Calculated results with some random noise added

Formula, Space group, System, Functional, Remark, Result
alpha-alumina, -, (Y_Al–V_O) defect complex, approximate HSE, -, binding energy (positive if they attract) (Y_Al(0) + v_O(0) → Y_Al–v_O(0)) 0.78 eV
monoclinic HfO2, P21/c, Sn on Hf's site next to W on Hf's site, approximate HSE, -, binding energy (positive if they attract) (Sn_Hf(0) + W_Hf(+2) → Sn_Hf–W_Hf(+2)) 0.46 eV
GaN (gallium nitride), -, (As_N–Be_Ga) defect complex, approximate HSE, As_N–Be_Ga can rearrange into a lower defect, binding energy (positive if they attract) (As_N(0) + Be_Ga(-1) → As_N–Be_Ga(-1)) 0.8 eV
4H-silicon carbide, P63mc, (Al_Si–O_C) defect complex, approximate HSE, -, transition level above valence band (+1/0) 2.55 eV
diamond cubic Si, Fd-3m, Ge on Si's site next to interstitial Cr, approximate HSE, -, binding energy (positive if they attract) (Fermi level at the conduction band's bottom) 0.34 eV
monoclinic zirconia, -, (F_O–La_Zr) defect complex, approximate HSE, -, binding energy (positive if they attract) (Fermi level at mid-gap) 0.11 eV
bixbyite indium oxide, Ia-3, (Mo_In–H_i) defect complex, approximate HSE, -, binding energy (positive if they attract) (Mo_In(+3) + H_i(+1) → Mo_In–H_i(+4)) -1.13 eV
GaAs (gallium arsenide), -, (Cu_Ga–Sn_Ga) defect complex, approximate HSE, -, binding energy (positive if they attract) (between neutral defects) 1.56 eV